These calculated values have been blurred a little, so none is exact

Within approximate HSE06, a nearest-neighbor pair of fluorine on the oxygen site and carbon at a silicon site in alpha-quartz SiO2 in P3221 (remark: the host may rearrange around F_O(0)) is found to have a E_B (neutral) of 2.24 eV.

Within approximate HSE06, a single Ti atom replacing In as a nearest neighbour of a vacant O site in bixbyite In2O3 is found to have a binding energy of the pair in charge state +1 of -0.31 eV.